Approximate values: calculated results with some random noise added.

The approximate r²SCAN number for the (−1/−2) double acceptor level above the valence band of a substitutional rhenium impurity at the molybdenum site next to a vacant molybdenum site (Re_Mo–Va_Mo) in 2H-MoS₂ is about 0.7 eV.
The entry for the hafnium–vacancy pair moving on the aluminum sublattice in corundum Al₂O₃ (q = -2) records the approximate HSE06 peak energy of the highest guest-atom jump as 2.23 eV.
For nitrogen hopping between interstitial positions in β-Ga₂O₃ (q = +1, unpaired electrons: 2) (remark: If the spin changes on the way, to 0 unpaired electrons, the barrier in r2SCAN could be as low as 1.16 eV, or lower if opposite spins part; If the spin changes on the way, to 0 unpaired electrons, the barrier in HSE06 could be as low as 1.17 eV, or lower if opposite spins part; In r2SCAN, in the smaller cell, this record's own spin lies at only 1.11 eV at the highest saddle of the path with 0 unpaired electrons), the approximate HSE06 energy barrier for migration along [0 1 0] is 2.14 eV.
The energy change on moving the impurity from the interior of GaN to the interior of Al₀.₂₅Ga₀.₇₅N that approximate HSE06 assigns to As replacing N at the interface between Al₀.₂₅Ga₀.₇₅N and the GaN(0001) substrate (2.85×10¹⁴ per cm²) is about 0.41 eV.
